Machine-learning estimates, not calculations

MgAg(110)/AlN(10-10) was studied in ML-predicted r2SCAN+rVV10 (remark: this method failed a lab check: work of separation), where its work of separation equals 1.59 J/m².

ScPt3(110)/Pt2Si(112) was studied in ML-predicted r2SCAN+rVV10, where its work of separation equals 4.26 J/m².